A machine-learned model estimated all of the following values to approximate the stated functional; they are not calculations or measurements. Some random noise has been added.

This section concerns an interstitial Nb atom at the interface that Si (111) forms with Gd5Si3 (remark: an idealized interface), whose interfacial segregation energy (energy at the preferred interface site, taking the semiconductor interior as zero) in ML-predicted r2SCAN is about -1.2 eV.
According to ML-predicted r2SCAN, the interfacial dopant segregation energy for the amorphous Ca0.8Ge0.2O1.2/SiGe (001) interface with an extra H atom between lattice sites (remark: an idealized interface; a learned potential made the glass) equals -0.8 eV.
The segregation energy per dopant atom that ML-predicted r2SCAN assigns to substitutional C at the boundary between Si (110) and a film of Nb (bcc) (remark: an idealized interface) is -1.55 eV.
For reference, the ML-predicted r2SCAN segregation energy (final minus initial energy as the dopant leaves the semiconductor interior for the best interface site) for an interstitial Fe atom at an interface site in the AuZn (relaxed from COD 1510322)/Ge (001) stack (remark: an idealized interface) is -2.0 eV.
ML-predicted r2SCAN | the Rh (fcc)/Si (111) heterointerface hosting the Co interstitial (remark: an idealized interface) | solute segregation energy (energy with the dopant at its preferred interface site less that with it in the semiconductor) | -1.93 eV
Checked the ML-predicted r2SCAN segregation energy (final minus initial energy as the dopant leaves the semiconductor interior for the best interface site) for one B atom in an interstitial position where TaB meets Si (110) (remark: an idealized interface) and got -4.1 eV.
If you need the segregation energy (minimum dopant energy over interface sites minus its energy within the semiconductor) for TiCu2Al on Si (111) with Ag at an interstitial site at the interface (remark: an idealized interface), ML-predicted r2SCAN gives -2.1 eV.
